Rough figures, taken from calculations and perturbed at random.

As for Mg on Si's site next to Sn on Si's site in alpha-quartz SiO2 (P3221) (remark: the host may rearrange around Mg_Si–Sn_Si(+2); the host may rearrange around Mg_Si–Sn_Si(0)), the (+2/0) thermodynamic transition level above the valence band edge with approximate r²SCAN comes out at about -0.50 eV.
Note on Nb on Hf's site next to Sn on Hf's site in monoclinic HfO2 (P21/c): (-2/-3) thermodynamic transition level above the valence band edge with approximate PBE0 is 5.60 eV.
The approximate PBE0 functional places the (+5/+4) thermodynamic transition level above the valence band edge for a N-for-O substitution in zircon-type ZrSiO4 (remark: N_O(+5) can rearrange into a lower defect; N_O(+5) may not be converged; the host may rearrange around N_O(+4); the host may rearrange around N_O(+5)) at 1.6 eV.
As for Sc on Hf's site next to interstitial Li in monoclinic HfO2 (P21/c), the (+1/0) thermodynamic transition level above the valence band edge with approximate PBE0 comes out at about 0.72 eV.
We report the approximate HSE06 (-1/-2) thermodynamic transition level above the valence band edge for a defect pair of a Hf-for-Si substitution and a Mg-for-Si substitution in alpha-quartz SiO2 (P3_221) as 3.7 eV.
For a vacancy of Zr next to interstitial H in ZrSiO4 (I41/amd), the (-1/-3) thermodynamic transition level above the valence band edge expected from approximate HSE06 is 1.35 eV.
Within approximate r²SCAN, the (-2/-3) thermodynamic transition level above the valence band edge for a defect pair of a Mg-for-Hf substitution and a Si-for-Hf substitution in monoclinic HfO2 (remark: some electrons of Mg_Hf–Si_Hf(-3) may be the host's own) comes to about 4.23 eV.
For a defect pair of an As-for-Si substitution and a Sb-for-Si substitution in zinc-blende Si0.5Ge0.5 (F-43m, chemically ordered alloy), the (+2/+1) thermodynamic transition level above the valence band edge at the approximate r²SCAN level of theory is 0.6 eV.
Property: (-1/-2) thermodynamic transition level above the valence band edge; system: a defect pair of a Hf-for-La substitution and a H interstitial in A-La2O3 (remark: a level of Hf_La–H_i(-1) may be missing; a level of Hf_La–H_i(-2) may be missing); approximate PBE0 value: 5.4 eV.
Approximate PBE0 puts the (+2/+1) thermodynamic transition level above the valence band edge for a defect pair of a Li-for-Al substitution and a vacant N site in AlN at 0.49 eV.
The (+1/0) thermodynamic transition level above the valence band edge obtained with approximate HSE06 for Cl on O's site next to Cu on Zn's site in wurtzite ZnO (P63mc) is 2.29 eV.
At the approximate r²SCAN level, the (-2/-3) thermodynamic transition level above the valence band edge for a defect pair of a C-for-O substitution and a N-for-O substitution in alpha-Al2O3 (R-3c) is 5.0 eV.
For As on C's site next to Si on C's site in C (Fd-3m), we find the approximate HSE06 (+1/-1) thermodynamic transition level above the valence band edge to be 4.70 eV.
The approximate r²SCAN data give the (-1/-2) thermodynamic transition level above the valence band edge for a defect pair of a Ga-for-Al substitution and a vacant Al site in alpha-Al2O3 (remark: Ga_Al–v_Al can rearrange into a lower defect) as about 0.79 eV.
The table lists the approximate PBE0 (+1/0) thermodynamic transition level above the valence band edge for a defect pair of a S-for-O substitution and a F interstitial in α-quartz SiO2 as 2.81 eV.
Approximate HSE06 | S on C's site next to interstitial F in 4H-SiC (P63mc) | (+3/+1) thermodynamic transition level above the valence band edge | 0.7 eV
